# Values estimated by a neural network for real and hypothetical materials (not simulated directly)

Cl2 I2 Mn1 Rb2 in I4/mmm was studied in ML-r²SCAN+rVV10 shifted to the HSE06 gap, where its refractive index at 589 nm (across c) equals 1.85. Cs2 Lu1 Se4 Y1 in P-3m1 was studied in ML-r²SCAN+rVV10 shifted to the HSE06 gap, where its refractive index at 589 nm (across c) equals 2.42. Within ML-r²SCAN shifted to the HSE06 gap, RbNpF8 in P4/nmm is found to have a refractive index at 589 nm (across c) of 1.85. Within ML-r²SCAN shifted to the HSE06 gap+SOC, CaAgPoF in P4/nmm is found to have a refractive index at 589 nm (across c) of 3.18. Within ML-r²SCAN+rVV10 shifted to the HSE06 gap, Br6 Cd1 K1 Rh1 in P312 is found to have a refractive index at 589 nm (across c) of 2.10. Cs1 F12 K2 Rh3 in R-3m was studied in ML-r²SCAN shifted to the HSE06 gap, where its refractive index at 589 nm (across c) equals 1.72. Within ML-r²SCAN shifted to the HSE06 gap, As2 Fe1 Gd2 O2 Zn1 in P-4m2 is found to have a refractive index at 589 nm (across c) of 3.86. Within ML-r²SCAN shifted to the HSE06 gap, Mg1 O6 Pu1 Ti1 in P-31c is found to have a refractive index at 589 nm (across c) of 2.56.